Calculated results with some random noise added

wurtzite GaN (P63mc), B substituting for Ga paired with a C atom occupying a N site / approximate HSE06 / binding energy (positive if they attract) (B_Ga(0) + C_N(-1) → B_Ga–C_N(-1)): 0.41 eV
baddeleyite-type HfO2, Ca replacing a Hf atom paired with a W atom occupying a Hf site / approximate HSE06 (remark: some electrons of W_Hf(-3) may be the host's own) / binding energy evaluated at the conduction band's bottom: -0.45 eV